Machine-learning estimates for materials that may not exist.

* Ta11Ti2In3N24 (P3m1): ML-r2SCAN meta-GGA mean lattice thermal conductivity with one isotope of each element at 300 K by the Boltzmann equation in r2SCAN 3.8 W/(m K)
* AgGaSnS4 (I-4), absolute temperature 300 K: ML-r2SCAN+rVV10 isotopically pure lattice thermal conductivity 2.36 W/(m K)
* TlHg3Cd3SnSb3Se12 (R3), temperature: 300: ML-r2SCAN+rVV10 mean lattice thermal conductivity with one isotope of each element at 300 K by the Boltzmann equation in r2SCAN 0.253 W/(m K)
* Ba9MgBi2Sb2O4 (I4mm), absolute temperature 300 K: ML-r2SCAN+rVV10 isotopically pure lattice thermal conductivity 1.28 W/(m K)
* Ca2Mn2S5 (Pbam), absolute temperature 300 K: ML-r2SCAN+U isotopically pure lattice thermal conductivity 1.90 W/(m K)
* double perovskite Ba2CoMoO6, absolute temperature 300 K: ML-r2SCAN+U isotopically pure lattice thermal conductivity 5.6 W/(m K)
* MgCo7Sb16S6O42 (C2/c), at 300 K: ML-r2SCAN+U isotopically pure lattice thermal conductivity 1.45 W/(m K)
* SrMgBiH (P4/nmm), temperature: 300: ML-r2SCAN meta-GGA mean lattice thermal conductivity with one isotope of each element at 300 K by the Boltzmann equation in r2SCAN 3.3 W/(m K)
* CaMgO2 (R-3m), absolute temperature 300 K: ML-r2SCAN meta-GGA isotopically pure lattice thermal conductivity 14.2 W/(m K)
* CsAl(NH2)4 (P4/n), absolute temperature 300 K: ML-r2SCAN meta-GGA isotopically pure lattice thermal conductivity 1.56 W/(m K)
* ZnBe4Te4Se (R3m), temperature: 300: ML-r2SCAN meta-GGA mean lattice thermal conductivity with one isotope of each element at 300 K by the Boltzmann equation in r2SCAN 36 W/(m K)
* CaMnTiN3 (C2/m): ML-r2SCAN meta-GGA mean lattice thermal conductivity with one isotope of each element at 300 K by the Boltzmann equation in r2SCAN 9.0 W/(m K)
* ZnInAsSe (Pca2_1), absolute temperature 300 K: ML-r2SCAN+rVV10 isotopically pure lattice thermal conductivity 9.4 W/(m K)
* RbPoS3 (P-1): ML-r2SCAN+rVV10 mean lattice thermal conductivity with one isotope of each element at 300 K by the Boltzmann equation in r2SCAN 0.66 W/(m K)
* Sr2In2SeS4 (P-31m), absolute temperature 300 K: ML-r2SCAN+rVV10 isotopically pure lattice thermal conductivity 4.6 W/(m K)
* SrLi3Ca2P3 (Pnma), temperature: 300: ML-r2SCAN meta-GGA mean lattice thermal conductivity with one isotope of each element at 300 K by the Boltzmann equation in r2SCAN 3.11 W/(m K)